compound & symmetry & functional & result \\
\hline
Ir$_{15}$Os$_3$W$_{14}$(10-2) surface & P2$_1$/m & ML-RPBE & adsorption energy of O by RPBE -1.01 eV \\
Ni$_3$Pt$_2$(001) surface & P-1 & ML-r²SCAN & adsorption energy of H by r2SCAN -0.45 eV \\